Machine-learning estimates, not calculations

At the estimated r²SCAN+rVV10 level, hexagonal Dy(0001) covered by hexagonal Hf₃Al₃C₅(0001) shows a W_sep of 3.05 J m⁻².
At the estimated r²SCAN+rVV10 level, cubic AlP(111)B covered by cubic K₂O(111) shows a W_sep of 0.46 J m⁻².
According to estimated r²SCAN+rVV10, cubic CoSi(100) covered by L12 NbRh₃(100) has a W_sep of 4.4 J m⁻².
At the estimated r²SCAN+rVV10 level, orthorhombic CoB(210) covered by tetragonal Ti₂N(110) shows a W_sep of 4.47 J m⁻².
According to estimated r²SCAN+rVV10, chalcopyrite AgGaTe₂(101) covered by β-WP₂(010) (remark: this method failed a lab check: work of separation) has a W_sep of 0.62 J m⁻².
At the estimated r²SCAN+rVV10 level, Fm-3m Pt(100) on P4/nmm PbBrF(001) (remark: this method failed a lab check: work of separation) shows a W_sep of 0.81 J m⁻².
At the estimated r²SCAN+rVV10 level, cubic YNiBi(100) covered by orthorhombic Ca₂SnO₄(101) shows a W_sep of 1.21 J m⁻².
At the estimated r²SCAN+rVV10 level, zinc-blende ZnTe(100) covered by monoclinic ZrS₃(001) shows a W_sep of 0.25 J m⁻².
According to estimated r²SCAN+rVV10, antifluorite Ir₂P(110) covered by hexagonal Mg(0001) has a W_sep of 3.11 J m⁻².
According to estimated r²SCAN+rVV10, bcc Ta(111) covered by cubic Pd₁₃Te₃(111) has a W_sep of 5.41 J m⁻².
At the estimated r²SCAN+rVV10 level, AlB2-type YSi₂(11-20) covered by D03 Fe₃Si(110) shows a W_sep of 2.61 J m⁻².
According to estimated r²SCAN+rVV10, α-V₃S(110) covered by hcp Os(10-10) has a W_sep of 5.15 J m⁻².
At the estimated r²SCAN+rVV10 level, orthorhombic Sb₂Se₃(100) covered by tetragonal Ba₂Nb₅O₉(001) (remark: this method failed a lab check: work of separation) shows a W_sep of 0.79 J m⁻².
According to estimated r²SCAN+rVV10, P6/mmm YCu5(0001) on P-6m2 WN(10-10) has a W_sep of 2.59 J m⁻².
At the estimated r²SCAN+rVV10 level, monoclinic HfTe₃(001) covered by tetragonal Mo₂B(001) shows a W_sep of 2.48 J m⁻².
According to estimated r²SCAN+rVV10, tetragonal HfO₂(100) covered by A15 Nb₃Au(110) (remark: this method failed a lab check: work of separation) has a W_sep of 2.73 J m⁻².